# A fitted model's guesses for possibly hypothetical materials

Calculations on substitutional iridium on the gallium site (Ir_Ga) in cubic GaAs (space group No. 216) with an ML model of the study of a defect (r2SCAN, against HSE06's band edges) (remark: further charges may be stable) yield a defect formation energy E_f (E_F at midgap, most favorable chemical potentials) of 2.39 eV.